a-HfSiO₄ with a crystalline Hf₃ZrN₄ overlayer, with 4.5 O/nm² at the interface / ML-DFT-r2SCAN (remark: a learned potential made the glass; this method failed a lab check) / effective work function: 4.19 eV
HfIr2 (Fd-3m), (311) surface / ML-DFT-r2SCAN / workfunction: 4.46 eV
tetragonal Ti₄MnPb₂ (I4/mcm) / ML-DFT-r2SCAN / plasma energy ħω_p: 1.82 eV
monoclinic ScGa₂Bi₃Te₃O₁₈ (P2/m) / ML-DFT-r2SCAN / bulk modulus: 148 GPa
monoclinic BaZr₇Al₁₆O₃₉(001) (C2/c) / ML-DFT-r2SCAN / surface energy γ: 1.42 J m⁻²
rhombohedral InUBr₆ (R-3) / ML-r²SCAN+U+rVV10 / bulk modulus: 13.8 GPa
monoclinic Li₂Cu₃TeAuS₂ (P2₁/m) / ML-r²SCAN and r²SCAN+rVV10 / static dielectric constant: 15.1
monoclinic La₅Al₂N₆(111) (C2/m) / ML-DFT-r2SCAN / workfunction: 2.26 eV
monoclinic Si₂O₃(OH)₂ (C2), substitutional C on the O site, defect formation energy minimized over growth conditions / ML-r²SCAN with HSE06 band edges (remark: further charges may be stable) / defect formation energy E^f for a mid-gap Fermi level: 5.28 eV
monoclinic Cu₂Zn₇Ga₂ (C2/m) / ML-DFT-r2SCAN / formation energy per atom: 0.01 eV atom⁻¹
Pb(001) on YOF(0001) (rhombohedral oxyfluoride structure) / ML-r²SCAN+rVV10 with HSE06 band edges / φBn: 2.85 eV
tetragonal CaGaTcMo₇AsIr₂(001) (P4/nmm) / ML-DFT-r2SCAN / r2SCAN-calculated chlorine adsorption energy ΔE_Cl: -1.96 eV